Estimated by a model fitted to DFT

compound & method & work of interfacial separation [J m-2] \\
\hline
P4$_2$/mnm IrO$_2$(101)/P6$_3$/mmc Ti$_2$InN(0001) & surrogate r2SCAN+rVV10 & 6.6 \\